Formula  Space group  Functional  Energy offset ΔE to the next same-spin valence band [eV]
RbAg2VSe3S  P1  ML-r²SCAN  0.336
Cs3Ba2NpSe6  I-42m  ML-r²SCAN+rVV10  0.064
SrUTaO6  P-31c  ML-r²SCAN+U  0.000
Ce4Ge2O7S3  I4_1/amd  ML-r²SCAN  0.000
Rb2USnSe4  P2/m  ML-r²SCAN+rVV10  0.359
CuAlEr4S8  F-43m  ML-r²SCAN  0.004
ZnCr2(SO3)4  Pc  ML-r²SCAN+U  0.020
HfVCl6  P-31c  ML-r²SCAN+U+rVV10  0.000